Estimates, from a fitted model

# ML-estimated dielectric constant; ML-estimated thermal conductivity [W/(m K)]; ML-estimated Knoop hardness [HV]; ML-estimated forbidden gap [eV]
Nd1.16Sr0.84NiO4 = 19.6 3.43 798 1.2
LuScCo2O6 = 17.0 4.13 1535 1.4
TeS3 = 11.7 1.60 93 2.0
Na0.03Li2.97B0.059SbO4.089 = 10.8 3.22 384 4.6
AlAsO6Rb4 = 7.8 0.96 295 4.6
Dy3ErCa4Se10 [Cm] = 15.0 1.21 275 2.2
Ba2Lu0.2Ho0.8NbCe0.018O6.036 = 40.4 2.72 813 3.8
copper monofluoride = 7.8 2.26 131 2.6
W3Zn2O8 = 13.1 4.80 962 1.8
HgCd2I2Cl4 = 10.1 0.442 57 3.5
Ba2CuBr2O2 = 8.9 2.49 269 2.0
YbSiTaO6 = 16.7 3.97 1098 4.2
ZrSrTeO6 = 12.0 4.61 503 4.0
Mg0.9Ca0.1S = 14.6 4.00 281 4.9
PbSn0.43Ti0.57O3 = 749 2.21 419 3.3
Ti(WO4)2 = 14.2 3.70 532 3.4